Task: estimate the ML-DFT (r2SCAN) result for amorphous Si0.39Sc0.24Mg0.23Al0.14O1.58 (remark: a learned potential made the glass).
Answer: estimated electronic band gap taking tail states into account 4.30 eV

Q: What does ML-r2SCAN+rVV10 give for amorphous H38N5Ta57 (ρ = 2.264 g/cm³) (remark: a learned potential made the glass)?
A: The elastic modulus is 199 GPa.

Task: estimate the ML-DFT (r2SCAN) result for orthorhombic TiNiP2 in #62 (remark: without LO-TO splitting).
Answer: maximum zone-center phonon frequency (no LO-TO splitting) 417 1/cm

Q: What does ML-r2SCAN+rVV10 give for rhombohedral Ca6Cd4S5Cl10 in #166?
A: The shear modulus μ is 13.5 GPa.